an orthorhombic zirconium digermanide (010)/hexagonal silicon nitride (0001) stack was studied in ML-r²SCAN+rVV10 (remark: this method failed a lab check), where its ideal work of separation (W_sep) equals 2.98 J m-2.
Within ML-r²SCAN+rVV10, Pm-3m LaZn(100) on R-3m Bi2Se3(0001) (remark: this method failed a lab check) is found to have an ideal work of separation (W_sep) of 2.54 J m-2.
a tetragonal yttrium disilicide (103)/cubic silver oxide (110) stack, fit 3 was studied in ML-r²SCAN+rVV10 (remark: this method failed a lab check), where its ideal work of separation (W_sep) equals 3.13 J m-2.
a cubic lithium oxide (111)/Mo3I7 (001) (Cmce) stack was studied in ML-r²SCAN+rVV10 (remark: this method failed a lab check), where its ideal work of separation (W_sep) equals 0.19 J m-2.
an orthorhombic potassium aurate (011)/cubic holmium monosulfide (100) stack was studied in ML-r²SCAN+rVV10 (remark: this method failed a lab check), where its ideal work of separation (W_sep) equals 2.71 J m-2.
a cubic YAG (110)/tetragonal zirconia (100) stack, fit 2 was studied in ML-r²SCAN+rVV10 (remark: this method failed a lab check), where its ideal work of separation (W_sep) equals 2.82 J m-2.
Within ML-r²SCAN+rVV10, F-43m ZnS(110) on I4/mmm Sr4As2O(001) (remark: this method failed a lab check) is found to have an ideal work of separation (W_sep) of 0.71 J m-2.
Within ML-r²SCAN+rVV10, a hexagonal niobium gallium carbide (10-10)/cubic palladium diarsenide (100) stack (remark: this method failed a lab check) is found to have an ideal work of separation (W_sep) of 1.70 J m-2.